Wherever a method is named below, the value is a machine-learned estimate of what it would give, not a calculation or measurement. Some random noise has been added.

For the film-substrate work of separation (including relaxation, with the impurity remaining on the surface where it is more stable) for a layer of TiN(001) on a substrate of Hf-ended SrHfO3(101) (orthorhombic perovskite structure) with a sheet density of 1.1e15 N atoms per cm² sandwiched between them (remark: not checked against measurements), the ML-estimated r2SCAN value is 0.1 J/m².
The defect-pair binding energy (all species neutral, positive for attraction) for the first-neighbour pair formed by Nb substituting for Si and one F atom in place of a host Si atom in SiGe (F-43m), according to ML-estimated HSE06, is 1.67 eV.
Density functional theory with ML-estimated r2SCAN puts the relaxed separation work for W(110) in contact with SrO-ended cubic perovskite-type SrTiO3(001) across an interface containing H at 3.3 atoms per nm² (remark: not checked against measurements) at about 0.61 J/m2.
For the Al_i defect at the plane of contact between amorphous Ba0.8La0.2O1.1 and Si(001) (remark: an idealized interface; a learned potential made the glass), the energy of segregation (dopant at the optimal interface site minus dopant in the semiconductor) at the ML-estimated r2SCAN level of theory is -3.6 eV.
The value we adopt for the ML-estimated r2SCAN interfacial dopant segregation energy of a single In atom replacing Si at the amorphous Dy0.9Si0.1O1.55/SiGe(001) interface (remark: an idealized interface; a learned potential made the glass) is about -0.3 eV.
Q: What is the ML-estimated HSE06 defect-pair binding energy for a pair of adjacent defects in SiGe, ordered as zinc blende (the real alloy is random) comprising Pd substituting for Si and one Pd atom in an interstitial position (remark: all defects neutral)? A: 1.7 eV.
Based on ML-estimated HSE06, the stepwise interstitial binding energy for Ge (Fd-3m) containing the Ti interstitial attached to a vacancy with two Bi on neighbouring lattice sites (remark: all defects neutral) is estimated at about 2.0 eV.
The ML-estimated HSE06 neutral-pair binding energy (positive when the pair is more stable than its separate neutral parts) for silicon with Mo substituting for Si sitting right next to Cr at a site normally held by Si is about 1.7 eV.
When Ba on the Mo sublattice and a single Fe atom replacing Mo on neighbouring sites in bulk 2H-MoS2 (remark: all defects neutral) is treated with ML-estimated HSE06, the binding energy is 1.1 eV.
[ML-estimated r2SCAN] The relaxed work of separation (cost per unit area of detaching the film, with the impurity on the more favourable face) for Al-ended 211 MAX-type Ti2AlC(0001) covered first with 0.86 ML of Mg and then with Ca(111) (remark: not checked against measurements) is 1.2 J/m2.
In the case of a single PV defect in silicon after capturing interstitial Pd, the interstitial trapping energy (energy before capture minus energy after, neutral charge states throughout) from ML-estimated HSE06 is 3.9 eV.
Note that the ML-estimated r2SCAN segregation energy (energy change on moving the dopant from inside the semiconductor to its most stable interface site) for Ga at a site normally held by Si at the interface of Si(110) with an overlayer of Rh2Si (remark: an idealized interface) is -0.9 eV.
The relaxed separation work (lower of the values for leaving the impurity on the film or on the substrate) for Nb(110) on YF3(010) (β-YF3 structure) with S at 1/3 monolayer coverage trapped beneath the film (remark: not checked against measurements), according to ML-estimated r2SCAN, is 0.2 J/m2.
This section concerns the first-neighbour pair formed by Cl at a site normally held by As and the Fe_i defect in zinc-blende GaAs, whose defect-pair binding energy (all species neutral, positive for attraction) in ML-estimated HSE06 is 1.1 eV.
What does ML-estimated r2SCAN give for the interfacial dopant segregation energy of the amorphous Ca0.8Ge0.2O1.2/SiGe(001) heterointerface hosting the Co_i defect (remark: an idealized interface; a learned potential made the glass)? -0.16 eV.
